Rough figures, taken from calculations and perturbed at random

## tetragonal HfSiO4 (space group I4_1/amd), H–La defect pair (H_i–La_Hf)
approximate HSE06 hybrid DFT results
pair binding energy (positive = bound) for neutral defects: 6.23 eV

## zircon-type ZrSiO4, Y–N defect pair (Y_Zr–N_O)
approximate HSE06 hybrid DFT results
remark: the host may rearrange around N_O–Y_Zr(+1)
pair binding energy (positive = bound) for (N_O-Y_Zr)^{•} from N_O^{••} + Y_Zr′: 0.83 eV

## low quartz (SiO2), O–Zr defect pair (O_i–Zr_Si)
approximate HSE06 hybrid DFT results
pair binding energy (positive = bound) for (Zr_Si-O_i)^{×} from Zr_Si^{×} + O_i^{×}: 0.44 eV

## gallium nitride GaN, S–Mg defect pair (S_N–Mg_Ga)
approximate HSE06 hybrid DFT results
pair binding energy (positive = bound) for n-type limit, E_F = E_c: 0.47 eV